Estimates from a network trained on simulations for materials that may not exist (not first-principles results):

According to ML-r2SCAN, ZrNi deposited on GaN(000-1) has an interfacial energy of -0.3 J m-2. At the ML-r2SCAN level, a stack with a mixed oxide of lanthanum (75%) and tin (25%) between amorphous SiO2 and amorphous HfO2 (remark: a learned potential made the glass; this method failed a lab check; the HfO2 is largely crystalline) shows a ΔVT of -0.53 V.